At the ML-DFT (r2SCAN) level, the (011) surface of Cs2KCrCl6 (P-1, No. 2) shows an ionization potential (IP) of 5.6 eV.
According to ML-r2SCAN+rVV10, single-layer phosphorene/Pd(111) has a rigid work of separation of 2.8 J/m^2.